Estimates for ideal, clean interfaces

* film of CdP₂(110) on ZnAl₂Se₄(100): surrogate r²SCAN+rVV10 work of separation 0.2 J/m²
* interface between Bi(0001) and Mo-terminated Mo₃Si(001) (A15 type): surrogate r²SCAN+rVV10 (remark: this method has passed no lab check, and failed one on pairs that react) work of separation 2 J/m²
* P63/mmc Ho(10-10) on P63/mmc Hf(0001): surrogate r²SCAN+rVV10 work of separation 3 J/m²
* film of cubic ZnS(110) on ScNiBi(110): surrogate r²SCAN+rVV10 work of separation 1 J/m²
* film of CuAl₂(110) on CoSn₂(100): surrogate r²SCAN+rVV10 work of separation 1.8 J/m²
* P2/c ScTaO4(110) on P2/c ScNbO4(110): surrogate r²SCAN+rVV10 work of separation 2 J/m²
* film of ThNi₂(101̄0) on ZrC(100): surrogate r²SCAN+rVV10 work of separation 3.1 J/m²
* film of W₂B(001) on Bi₂GeO₅(100): surrogate r²SCAN+rVV10 (remark: this method failed a lab check: work of separation) work of separation 3.7 J/m²
* film of Ru₂B₃(101̄0) on Ti₃InN(110): surrogate r²SCAN+rVV10 work of separation 5.5 J/m²
* Pmn21 Cu2MgSiSe4(010) on Fm-3m CdF2(111): surrogate r²SCAN+rVV10 work of separation 0.5 J/m²
* film of InTe(111) on RbLaO₂(101̄4): surrogate r²SCAN+rVV10 (remark: this method failed a lab check: work of separation) work of separation 0.5 J/m²
* Pm-3n Mo3Ga(110) on Fm-3m Cu(100): surrogate r²SCAN+rVV10 work of separation 3.9 J/m²